Surrogate-model predictions

With ML-estimated HSE06, we obtain for K on the Sc sublattice in the first coordination shell of the Zn-on-Sc substitution in bixbyite Sc2O3 (remark: shallow levels aren't counted) a thermodynamic +2/+1 level above the valence band of 0.21 eV.
With surrogate HSE06, we obtain for S on C's site next to Ti on C's site in C in Fd-3m (remark: shallow levels aren't counted) a transition level above valence band (+1/0) of 3.47 eV.
With ML-HSE06, we obtain for substitutional Ta on the Ga sublattice paired with Ti substituting for Ga in wurtzite GaN in P63mc (remark: shallow levels aren't counted) a ε(+1/0) referenced to the valence band edge of 2.97 eV.
Calculations on the 1NN complex of Na at an interstitial site with a vacant Al site in theta-Al2O3 in C2/m with ML-predicted HSE06 (remark: shallow levels aren't counted) yield a transition level above valence band (0/-1) of 1.16 eV.
With surrogate HSE06, we obtain for the 1NN complex of an extra C atom between lattice sites with K substituting for Si in low quartz (SiO2) (remark: shallow levels aren't counted) a E(-3/-5) − E_VBM of 7.36 eV.
With ML-estimated HSE06, we obtain for the first-neighbour pair formed by the Ga-on-Ge substitution and Li occupying one Ge site in rutile GeO2 in P42/mnm (remark: shallow levels aren't counted) a transition level above valence band (-1/-2) of 1.35 eV.
Calculations on Fe in place of one Ga atom paired with Ti in place of one Ga atom in β-Ga2O3 with ML-predicted HSE06 (remark: shallow levels aren't counted) yield a thermodynamic +1/0 level above the valence band of 3.28 eV.
With ML-estimated HSE06, we obtain for the first-neighbour pair formed by the F_Ge substitutional defect and a single Ge vacancy in alpha-Ge (remark: shallow levels aren't counted) a 0/-1 charge-state transition energy above the VBM of 0.21 eV.